Cd dissolved in Ti at 450 K by ML-r²SCAN => free energy of solute segregation to grain boundaries -0.26 eV
Pmn21 AgCd2GaS4(100) on P63/mmc Co(0001) by ML-r2SCAN+rVV10 (remark: this method failed a lab check) => W_sep 1.79 J/m^2
C9H10NO9Tb (P-1), neutral O vacancy, O-rich by ML-r²SCAN => ΔEf 2.98 eV
amorphous Si81Y13Ti6 oxynitride with 11% N by ML-r²SCAN (remark: a learned potential made the glass) => energy of formation per atom -2.80 eV/atom
In₃SbSe₃ (Pnma) by ML-HSE => ion-clamped dielectric constant 8.4
ML ZrS₂/NiSi₂ (111) interface by ML-r2SCAN+rVV10 => unrelaxed work of adhesion 0.72 J/m^2
TiCa₄N₄ (Cmcm) by ML-r2SCAN+rVV10 => incompressibility 97 GPa
C₁₃H₁₁Cl₂NO₄ (P1̄) by ML-HSE => predicted electronic band gap 3.40 eV
glassy Hf₀.₈₂Y₀.₁₈O₀.₈₂N₀.₇₃ by ML-r2SCAN+rVV10 (remark: a learned potential made the glass) => ΔE_form -2.79 eV/atom
ZnRbCsSb (P2₁/m) by ML-r2SCAN+rVV10 => electron effective mass 0.75 m0
amorphous Hf46B45La9 oxide by ML-r2SCAN with HSE06's shift (remark: a learned potential made the glass; this method failed a lab check) => predicted optical band gap Eg from the Tauc plot 5.96 eV
Au₁₃Ag₁₂InZn₉Sr₂ (Pm) by ML-r²SCAN => predicted electronic band gap 0.00 eV
Sr₃Si₂As₄ (C2/c), Sn-for-As substitution (Sn_As), at the defect's most favorable μ limit by ML-r2SCAN+rVV10 with HSE06 band edges (remark: further charges may be stable) => defect formation energy E^f for a mid-gap Fermi level 1.41 eV
Ga₃Sc₂Te (P6₃/mmc) by ML-r²SCAN => free-carrier plasma frequency 3.15 eV
La₀.₈B₀.₂O₁.₅ on a Si substrate by ML-r2SCAN with hybrid band edges (remark: a learned potential made the glass; this method failed a lab check) => electron tunneling barrier 2.10 eV
HfCaAsP (R3m) by ML-r²SCAN (remark: without LO-TO splitting) => ω_max(Γ) 309 cm^-1
Bi₂Gd₆Ba₅S₄Cl₈O₉ (Amm2) by ML-r²SCAN => static relative permittivity 19.2
ML ZrNCl/W (111) interface by ML-r2SCAN+rVV10 => unrelaxed work of adhesion 0.79 J/m^2
niobium metal (P6₃/mmc), dilute Au dopant by ML-r²SCAN => solution energy E_sol (elemental solute reference) -0.60 eV
Pnnm CaBr2(010) on P41212 SiO2(100) by ML-r2SCAN+rVV10 with HSE06 band edges => Ev(CaBr₂) - Ev(SiO₂) 2.14 eV
Ga₀.₅₆₂₅In₀.₄₃₇₅As/Zn₀.₁₈₇₅Cd₀.₅Mg₀.₃₁₂₅S₀.₄₃₇₅Se₀.₅₆₂₅, pseudomorphic on GaAs₀.₈₇₅Sb₀.₁₂₅(001) by ML-HSE06+SOC (remark: this method failed a lab check) => Ec(Zn₀.₁₈₇₅Cd₀.₅Mg₀.₃₁₂₅S₀.₄₃₇₅Se₀.₅₆₂₅) - Ec(In₀.₄₃₇₅Ga₀.₅₆₂₅As) 0.21 eV
rubidium ozonide (Imm2) by ML-r²SCAN => electron effective mass 10.3 m0
Rb2Pt(IO3)6 (C2/c) by ML-HSE => ion-clamped dielectric constant 3.72
PaBe₂Rb₃O₆ (P3̄m1) by ML-r2SCAN, quasi-harmonic to first order => mean linear thermal expansion coefficient at room temperature from r2SCAN 11.3 ×10⁻⁶ K⁻¹
lead carbonate (Pnma), Tl-for-Pb substitution (Tl_Pb), at the defect's most favorable μ limit by ML-r2SCAN with HSE06 band edges (remark: further charges may be stable) => defect formation energy E^f for a mid-gap Fermi level -0.05 eV
Cmc21 Gd3GaO6(110) on I-42m Cu2CdGeTe4(001) by ML-r2SCAN+rVV10 with HSE06 band edges (remark: 4f levels left out) => Ev(Gd₃GaO₆) - Ev(Cu₂CdGeTe₄) -2.38 eV
amorphous Ge4Te62Se34 by ML-r2SCAN with HSE06's shift (remark: a learned potential made the glass; this method failed a lab check) => predicted optical band gap Eg from the Tauc plot 0.64 eV
Al₂AgLu (R3̄m), (022̄1) slab by ML-r²SCAN => work function 3.88 eV
Rb2AlAsS (Pbam) by ML-HSE06+D3 => E_form -1.02 eV/atom
MgCa₂S₃ (Pnma), neutral missing Ca atom (v_Ca), μ_Ca at the Ca-rich limit by ML-r2SCAN+rVV10 => ΔEf 7.23 eV
ZrCaCs₂Te₄ (C2) by ML-r²SCAN => G 7.0 GPa
ZnAg₂GeTe₂S₂ (Pmn2₁), (010) slab by ML-r²SCAN => VBM depth below vacuum 5.19 eV